Estimates, from a fitted model

# ML-estimated electron effective mass [m₀]; ML-estimated Debye temperature [kelvin]; ML-estimated energy gap [electronvolts]
YLiSi2O6 0.56 590 7.6
palladium sulfide Pd3S4 0.62 250 0.8
sodium erbium bismuth chloride Na3Er0.3Bi0.7Cl6 (P21/c) 2.61 200 3.5
AgSe 0.287 150 0.8
K3SrCr3TeS6 1.10 290 1.4
rubidium mercury sulfide Rb2HgS2 0.55 140 3.1
silver aluminum selenide AgAl5Se8 (Fd-3m) 0.296 240 2.6
Ca3.03La0.97Bi3 0.459 200 0.12
Pd0.95Ir0.05Se2 0.442 200 0.63
AgPI4 0.89 110 2.1
SbTeCl 0.286 160 1.4
iridium indium phosphide Ir0.03In0.97P 0.075 300 1.3
SnSbCl 0.338 190 1.4
strontium arsenide Sr5As3 0.227 230 0.79
tin nitride SnN 0.270 350 0.9
Ca1.45In1.1Sn0.09Pb0.36O4 0.369 420 3.4
cadmium silicide Cd2Si 0.155 270 0.51
O0.98Se0.02 3.13 200 3.3
MnAg2Sb2O5 1.35 230 2.2
Cs18KCdGa3Sb10 0.57 120 0.8
SbI (C2/m) 0.219 120 0.9
In0.6Ga0.4N (P63mc) 0.108 460 1.6
Ca3TmAl6IO13 0.444 460 5.4
neodymium lanthanum zirconium oxide Nd0.7La1.3Zr2O7 (Fd-3m) 1.32 500 4.9
Cd1.3Zn0.15In1.1Sn0.45O4 0.199 370 2.9
lithium neodymium arsenide Li3NdAs2 0.345 370 0.9
cadmium indium selenide Cd3In2Se6 0.130 170 1.7
CuPb5Se8 0.265 150 0.50
ZnTe0.05Se0.95 (P63mc) 0.145 270 2.6
SiC0.97N0.03 0.427 1100 2.7
mercury terbium selenide HgTb2Se4 0.158 180 1.3
Si0.63Sn0.37 0.311 370 0.8